Estimates, from a fitted model

For each compound: ML-estimated incompressibility [GPa]; ML-estimated highest optical phonon frequency [cm⁻¹]
B2 F8 Mg1, 20, 1100
Ga1 Rh5 Sc2 Si2, 200, 390
ordered HfSn0.5Ge0.5, 130, 240
N2 Sr3, 61, 430
SbAs3O9 [Cc], 44, 990
O2 P1 [Fm-3m, #225], 27, 1300
C4 Fe4 Si1, 210, 880
Hg1 O3 Pb1, 120, 560
Re0.63S0.37O2, 90, 1100
Cr4 Li1 O8 Sc1 [F-43m, #216], 190, 710
Sc2 Si1, 90, 330
Ge2 Mo3 O1, 220, 470
Na2ZnHgO3, 56, 670
Ce1 In5 S1, 58, 220
Fe2 Ga1 Ge2, 130, 320
CeGePt3 [P4mm], 130, 240
Mn3As2Se8, 32, 280
C2 K2 O6 Sr1, 41, 1400
Cs2 O14 S3 Te2, 24, 1200
Ag1 F4 Yb1, 90, 460
Ge1 Mo6 S8, 80, 440
Os2 P1 [P-62m, #189], 310, 420
Zr0.24V0.76, 130, 280
Co1 O6 Zn3, 120, 720
Cr1 Cs1 O2, 64, 650
SnTe0.95Se0.05, 38, 55
Al8 Ce2 Fe1, 90, 380
LaAgMo2O8, 80, 890
Rh5 Si3, 220, 420
Er2Ta0.2Hf1.8O7, 180, 810
Mg1 Se6, 19, 300
Br1 Ir1 Mg1 O2, 62, 680